Estimated by a model fitted to DFT

A-type La$_2$O$_3$, complex of vanadium in an interstitial position and Y substituting for La | ML-estimated hybrid DFT (HSE06) (remark: shallow levels aren't counted) | (+3/+2) charge transition level above the VBM: 2.82 eV
corundum (Al2O3), complex of Cl substituting for O and a Na_i interstitial | surrogate HSE06 (remark: shallow levels aren't counted) | transition level above valence band (+2/0): 6.95 eV
wurtzite GaN, Sn on the Ga site next to a Co_i interstitial | estimated HSE06 (remark: shallow levels aren't counted) | E(+1/0) − E_VBM: 3.07 eV
β-Ga2O3, complex of carbon at an oxygen site and oxygen replacing a gallium atom | surrogate HSE06 (remark: shallow levels aren't counted) | E(-1/-2) − E_VBM: 4.12 eV
2H-WS2 in P63/mmc, Ca_W-V_S complex | ML-estimated HSE06 (remark: shallow levels aren't counted) | 0/-1 thermodynamic level (from VBM): 0.61 eV
diamond cubic Si in Fd-3m, nearest-neighbour configuration of an extra Co atom between lattice sites and Bi at a site normally held by Si | ML-predicted HSE06 (remark: shallow levels aren't counted) | +1/0 level, VBM-referenced: 0.83 eV
tetragonal SrTiO3, Ga on Sr's site next to a vacancy of Sr | ML-predicted HSE06 (remark: shallow levels aren't counted) | ε(-1/-3) − E_V: 3.27 eV
hafnon, HfSiO4, nearest-neighbour configuration of substitutional Br on the O site and the Be interstitial | ML-HSE06 (remark: shallow levels aren't counted) | +3/+1 ionization level above the VBM: 4.33 eV